1. Lu$_2$CTe in R-3m: ML-PBEsol Young's modulus of elasticity 169 GPa
2. CuCrCS4 in Imma: ML-r2SCAN+SOC k-linear conduction-band spin-splitting coefficient 0.0000 eV Å
3. MnGd$_2$O$_4$ in Fd-3m: ML-r2SCAN+U maximum phonon frequency 575 cm-1
4. SrCu$_6$Au$_6$ in Immm: ML-r2SCAN ρλ product along the best axis 13.2 ×10⁻¹⁶ Ω m²
5. In$_4$Ga$_8$Cu$_3$Pd$_6$Au$_3$ in P3m1: ML-r2SCAN real part of the dielectric constant at a wavelength of 633 nm -13.4
6. TiMo$_5$Ge$_2$ in P-4m2: ML-r2SCAN cohesive energy per atom 5.38 eV atom⁻¹
7. Bi$_6$AsTe$_2$Po$_3$ in C2/m: ML-r2SCAN+rVV10 ρ·λ 17.1 ×10⁻¹⁶ Ω m²
8. CaPt$_2$Pd$_3$ in P4/mmm: ML-r2SCAN plasmonic figure of merit −ε′/ε″ at 633 nm 0.56
9. CaSiP2 in Pna21: ML-r2SCAN effective hole mass along the crystallographic c axis 0.55 m0
10. Ti$_{10}$AlSbMo$_3$Pd in I4/mmm: ML-r2SCAN Weiss temperature 120 K
11. Ga4SnO8 in I41/a: ML-r2SCAN electron Fröhlich coupling constant 1.32
12. LaPd$_3$Al$_5$ in Cmcm: ML-r2SCAN imaginary part of the interband dielectric function at 2 eV 11.8
13. Ga$_4$As$_3$B in P4/mmm: ML-r2SCAN ρ·λ 17.4 ×10⁻¹⁶ Ω m²
14. YW2MoO8 in P-1: ML-HSE06 electronic polarizability 21.4 Å³ per formula unit
15. PbS$_2$ in Pa-3, (110)-oriented surface: ML-r2SCAN estimated E$_{gap}$ at the surface 0.80 eV
16. Fe$_2$(TeO$_4$)$_3$ in P2$_1$/c, (010)-oriented surface: ML-r2SCAN+U energy of occupied surface states above the valence band maximum 0.60 eV
17. KNa2LiS2 in C2/m: ML-r2SCANh magnetic moment 0.000 μ_B/atom
18. amorphous Ta39Nb25W24Hf12 oxide: ML-r2SCAN+rVV10 (remark: a learned potential made the glass) mean cation coordination number 5.51
19. InRbNiS in P3m1: ML-r2SCAN r2SCAN-calculated gap in the absence of spin-orbit effects 0.44 eV
20. Si$_7$Ge$_8$H$_{24}$Pb in Amm2, at 300 K: ML-r2SCAN isochoric volumetric heat capacity 1.38 MJ/(m³ K)
21. Sr$_2$Ag$_4$Ca$_5$ in Immm: ML-r2SCAN Drude plasma energy (maximum over directions) 3.65 eV
22. NdNbO$_4$ in P2/c: ML-r2SCAN ZPE 66.3 meV per atom
23. Ca2Si3P3Ir2 in P-42m: ML-r2SCAN spectral reflectance R(λ) at 650 nm 41.4 %
24. Cs$_4$Ce$_4$Zn$_4$CdCu$_2$S$_{17}$ in Pm: ML-r2SCAN+SOC spin-splitting parameter α of the valence band 0.0690 eV Å